Estimated by a model fitted to DFT

According to ML-HSE06, substitutional As on the O site immediately neighbouring a single Sb atom replacing Si in low quartz (SiO2) has a pair binding energy at total charge +2 of 0.16 eV.
According to ML-HSE06, a W_Hf substitution next to interstitial Li in monoclinic HfO2 has a binding energy (positive if they attract) (W_Hf(-1) + Li_i(+1) → W_Hf–Li_i(0)) of 0.55 eV.